Task: estimate the ML-r2SCAN+U result for the Nb–Ni exchange defect in Ba₃NiNb₂O₉ [#164] (charge: 0).
Answer: swap energy ΔE_swap for two nearby atoms 1.3 eV

Q: What does ML-r2SCAN give for Al and Fe on each other's sites in Fe3Al2Ge [P63/mmc] (charge: 0)?
A: The swap energy ΔE_swap for two nearby atoms is 1.0 eV.

Q: What does ML-r2SCAN give for the Li–Tl exchange defect in Li₃CdTl₂ [#123] (charge: 0)?
A: The swap energy ΔE_swap for two nearby atoms is 0.3 eV.

Q: What does ML-r2SCAN give for Al and Y on each other's sites in NdY3Al6O15 [C2/c] (charge: 0)?
A: The swap energy ΔE_swap for two nearby atoms is 2.8 eV.

Task: estimate the ML-r2SCAN result for the Ti–N exchange defect in Ti₂TaN₃ [#194] (charge: 0).
Answer: swap energy ΔE_swap for two nearby atoms 10.1 eV

Q: What does ML-r2SCAN give for the Ba–Ta exchange defect in BaTa₂O₆ [#62] (charge: 0)?
A: The swap energy ΔE_swap for two nearby atoms is 6.6 eV.

Q: What does ML-r2SCAN give for Zr and Ca on each other's sites in Ca4ZrRu5 [P4/mmm] (charge: 0)?
A: The swap energy ΔE_swap for two nearby atoms is 0.3 eV.

Task: estimate the ML-r2SCAN+rVV10 result for Cu and Si on each other's sites in CuSiO3 [Pmma] (charge: 0).
Answer: swap energy ΔE_swap for two nearby atoms 3.2 eV

Task: estimate the ML-r2SCAN+rVV10 result for the P–Sb exchange defect in SbP₃Se₆ [#11] (charge: 0).
Answer: swap energy ΔE_swap for two nearby atoms 0.4 eV

Q: What does ML-r2SCAN give for the Ag–Pd exchange defect in MgPd₄Ag [#65] (charge: 0)?
A: The swap energy ΔE_swap for two nearby atoms is 0.0 eV.

Task: estimate the ML-r2SCAN+rVV10 result for S and Zr on each other's sites in PdZr2S4 [Cm] (charge: 0).
Answer: swap energy ΔE_swap for two nearby atoms 6.5 eV

Task: estimate the ML-r2SCAN+rVV10 result for the S–Se exchange defect in ordered GeSe₀.₅S₁.₅ [#8] (charge: 0).
Answer: swap energy ΔE_swap for two nearby atoms 0.0 eV

Task: estimate the ML-r2SCAN result for the Al–Ga exchange defect in ordered Ga₀.₅Al₀.₅Sb [#160] (charge: 0).
Answer: swap energy ΔE_swap for two nearby atoms 0.0 eV

Q: What does ML-r2SCAN give for the Tb–Au exchange defect in Tb₃Cd₃Pt₂Au [#12] (charge: 0)?
A: The swap energy ΔE_swap for two nearby atoms is 2.2 eV.

Q: What does ML-r2SCAN+rVV10 give for the Zn–Se exchange defect in ZnSe [#154] (charge: 0)?
A: The swap energy ΔE_swap for two nearby atoms is 5.0 eV.

Q: What does ML-r2SCAN give for the Pt–Au exchange defect in PtAuSn₄ [#123] (charge: 0)?
A: The swap energy ΔE_swap for two nearby atoms is 0.3 eV.

Q: What does ML-r2SCAN give for the Pt–In exchange defect in Pt₈In [#139] (charge: 0)?
A: The swap energy ΔE_swap for two nearby atoms is 0.3 eV.

Task: estimate the ML-r2SCAN result for the Pd–La exchange defect in LaPd₄P₃ [#129] (charge: 0).
Answer: swap energy ΔE_swap for two nearby atoms 3.9 eV

Q: What does ML-r2SCAN give for the Rh–V exchange defect in VCo₉Ir₃Rh₃ [#79] (charge: 0)?
A: The swap energy ΔE_swap for two nearby atoms is -0.1 eV.

Task: estimate the ML-r2SCAN result for the In–Sr exchange defect in Sr₃In [#194] (charge: 0).
Answer: swap energy ΔE_swap for two nearby atoms 1.8 eV

Task: estimate the ML-r2SCAN result for the Ge–Sr exchange defect in SrAg₆Ge₂ [#123] (charge: 0).
Answer: swap energy ΔE_swap for two nearby atoms 3.2 eV

Task: estimate the ML-r2SCAN result for the Si–Fe exchange defect in Tb₂FeSi₂ [#12] (charge: 0).
Answer: swap energy ΔE_swap for two nearby atoms 1.7 eV

Task: estimate the ML-r2SCAN result for the Hf–Cd exchange defect in CdHfO₃ [#161] (charge: 0).
Answer: swap energy ΔE_swap for two nearby atoms 0.9 eV

Task: estimate the ML-r2SCAN result for the Rh–Ir exchange defect in SrIrRh₄ [#1] (charge: 0).
Answer: swap energy ΔE_swap for two nearby atoms -0.3 eV

Task: estimate the ML-r2SCAN+rVV10 result for the Mg–Cu exchange defect in Cu₂MgSnTe₄ [#121] (charge: 0).
Answer: swap energy ΔE_swap for two nearby atoms 0.2 eV

Q: What does ML-r2SCAN+U give for Sb and Fe on each other's sites in FeSbO4 [P-1] (charge: 0)?
A: The swap energy ΔE_swap for two nearby atoms is 0.9 eV.

Task: estimate the ML-r2SCAN result for Hg and Hf on each other's sites in Sn2Hg9Hf3 [C222] (charge: 0).
Answer: swap energy ΔE_swap for two nearby atoms 1.1 eV

Task: estimate the ML-r2SCAN result for the Al–Sb exchange defect in Sb₂Rh₅AlB₂ [#127] (charge: 0).
Answer: swap energy ΔE_swap for two nearby atoms 1.1 eV

Task: estimate the ML-r2SCAN result for Pt and Sb on each other's sites in CaPtSbSi2 [I-4m2] (charge: 0).
Answer: swap energy ΔE_swap for two nearby atoms 0.8 eV

Q: What does ML-r2SCAN+rVV10 give for the Cd–Zn exchange defect in CdZn₂Se₃ [#9] (charge: 0)?
A: The swap energy ΔE_swap for two nearby atoms is 0.0 eV.

Task: estimate the ML-r2SCAN+rVV10 result for the Ni–Sb exchange defect in FeNiSb [#194] (charge: 0).
Answer: swap energy ΔE_swap for two nearby atoms 2.1 eV

Task: estimate the ML-r2SCAN result for the Ge–Si exchange defect in ordered ZrGe₀.₂₅Si₀.₇₅ [#87] (charge: 0).
Answer: swap energy ΔE_swap for two nearby atoms 0.1 eV